ML estimates (not simulated directly).

Y3Bi5O12 [P2_12_12] / ML-r2SCAN+U / estimated least direct gap slope with log volume 2.04 eV
(CH4)2VO(P2O7) [P4bm] / ML-r2SCAN+U+rVV10 / estimated least direct gap slope with log volume 0.69 eV
Cs5Y6Sb3Br3F29 [P1] / ML-DFT (r2SCAN) / estimated least direct gap slope with log volume 0.03 eV
LuBiO4 [P21/c] / ML-DFT (r2SCAN) / estimated least direct gap slope with log volume -2.69 eV
SrCoRuO6 [P312] / ML-r2SCAN+U / estimated least direct gap slope with log volume 0.24 eV
ordered Ba0.5Sr0.5CaO3 [P-1] / ML-DFT (r2SCAN) / estimated least direct gap slope with log volume -1.99 eV
FeSiS [P2_1/c] / ML-DFT (r2SCAN) / estimated least direct gap slope with log volume -1.43 eV
Fr2Mg2Be3F12 [P2_13] / ML-DFT (r2SCAN) / estimated least direct gap slope with log volume -5.99 eV